crystal; space group; method; longitudinal e_max [C m⁻²]
Rb2ZnSiO4; Pmn21, orthorhombic; ML-r²SCAN; 0.18
MgPCs3S; P1, triclinic; ML-r2SCAN+rVV10 and r2SCAN; 0.23
NiHfO3; R3c, rhombohedral; ML-r²SCAN; 1.16
ZnGaGeN3; P21, monoclinic; ML-r²SCAN; 0.69
AgGaGe2P4; I-4, tetragonal; ML-r2SCAN+rVV10 and r2SCAN; 0.11
V12SbAsN6O48; P63mc, hexagonal; ML-r²SCAN; 0.38
Na3LiP2O7; C2221, orthorhombic; ML-r²SCAN; 0.08
BiAl3O6; C2, monoclinic; ML-r²SCAN; 1.71
TiTa(VO4)3; R3c, rhombohedral; ML-r²SCAN; 0.61
chalcopyrite GaSb0.5As0.5; -; ML-r²SCAN; 0.30
FeSiSbO6; P42nm; ML-r2SCAN+U and HSE06; 0.15
Cd3Se2Te; Cc, monoclinic; ML-r2SCAN+rVV10 and r2SCAN; 0.21
ordered AlSb0.5As0.5; I-42d, tetragonal; ML-r2SCAN+rVV10 and r2SCAN; 0.09
Cs2Er2Cd5Te8S; Pmn21, orthorhombic; ML-r2SCAN+rVV10 and r2SCAN; 0.15
AgBa4CuO4(CO3)2; I-42m, tetragonal; ML-r²SCAN; 0.32
Cd2Ni2S3O; Pna21, orthorhombic; ML-r²SCAN; 0.48
Na3Ag3Se2I2; I-4, tetragonal; ML-r²SCAN; 0.26
Pr3Sm3Nb2O14; P21; ML-GGA-PBEsol; 1.00
ZnInGaTeSe3; P1; ML-r2SCAN+rVV10 and r2SCAN; 0.22
Ag2MgSiTe4; I-4, tetragonal; ML-r2SCAN+rVV10 and r2SCAN; 0.15
Cd3Se2S; Cc, monoclinic; ML-r2SCAN+rVV10 and r2SCAN; 0.30
C10H24BrCl2LiO5; C2, monoclinic; ML-r2SCAN+rVV10 and r2SCAN; 0.13
CdAl4As4S; R3m, rhombohedral; ML-r2SCAN and HSE06; 0.09
AgGaSiS4; I-4; ML-r²SCAN; 0.20
Ag3OF; R3, rhombohedral; ML-r²SCAN; 0.63
Mg2ScTaO6; R3; ML-r²SCAN; 0.93
LaBiNb2O8; I-4m2, tetragonal; ML-r²SCAN; 0.84
Cd2Al2SiO7; P21; ML-r²SCAN; 0.49
ScInS2; R3m, rhombohedral; ML-r²SCAN; 2.57
Ba3Mg3(TeO6)(AsO4)2; P321, trigonal; ML-r²SCAN; 0.46
Hg3PS4Br; P63mc; ML-r²SCAN; 0.38
LaO3; Imm2, orthorhombic; ML-r2SCAN and HSE06; 0.68